A neutral missing O atom (v_{O}) in FeGdBa2O6 (space group Fm-3m) (under oxygen-rich conditions) was studied in ML-r²SCAN+U, where its defect formation enthalpy ΔHf equals 1.67 eV.
A neutral missing N atom (v_{N}) in Pt2Pd3Mo2Ni3N8 (space group I4/mmm) (under nitrogen-rich conditions) was studied in ML-DFT-r2SCAN, where its defect formation enthalpy ΔHf equals 0.58 eV.
A neutral missing Ge atom (v_{Ge}) in CoSmGe3 (space group I4mm) (under germanium-rich conditions) was studied in ML-DFT-r2SCAN, where its defect formation enthalpy ΔHf equals 1.28 eV.
Within ML-DFT-r2SCAN, a neutral missing O atom (v_{O}) in YLaO3 (space group P21/c) (under oxygen-rich conditions) is found to have a defect formation enthalpy ΔHf of 6.83 eV.
Within ML-DFT-r2SCAN, a neutral O vacancy in PbV3O6 (space group R3) (O-rich) is found to have a defect formation enthalpy ΔHf of 4.70 eV.
Within ML-DFT-r2SCAN, a neutral missing Rh atom (v_{Rh}) in Rh4Mg8Si (space group Fd-3m) (under rhodium-rich conditions) is found to have a defect formation enthalpy ΔHf of 1.52 eV.
Within ML-DFT-r2SCAN, a neutral Fe vacancy in Fe3Cu (space group I4/mmm) (Fe-rich) is found to have a defect formation enthalpy ΔHf of 1.60 eV.
A neutral missing S atom (v_{S}) in CdBe7Mg22S30 (space group Fdd2) (under sulfur-rich conditions) was studied in ML-r²SCAN+rVV10, where its defect formation enthalpy ΔHf equals 3.87 eV.
Within ML-r²SCAN+rVV10, a neutral missing S atom (v_{S}) in In2TeS2 (space group I41md) (under sulfur-rich conditions) is found to have a defect formation enthalpy ΔHf of 2.06 eV.
Within ML-DFT-r2SCAN, a neutral missing Ir atom (v_{Ir}) in Ir3Ti (space group Pbcm) (under iridium-rich conditions) is found to have a defect formation enthalpy ΔHf of 2.55 eV.
A neutral missing O atom (v_{O}) in tetragonal Rh2NiO4 (under oxygen-rich conditions) was studied in ML-DFT-r2SCAN, where its defect formation enthalpy ΔHf equals 3.19 eV.
Within ML-r²SCAN+rVV10, a neutral missing Se atom (v_{Se}) in Ac4SbSe3 (space group Cmmm) (under selenium-rich conditions) is found to have a defect formation enthalpy ΔHf of 5.12 eV.